Approximate values from a learned model for possibly hypothetical materials (not calculations):

When rhombohedral Mn2Ga7Ge (space group No. 166) is calculated with ML-r²SCAN, the saturation magnetization is 0.006 T.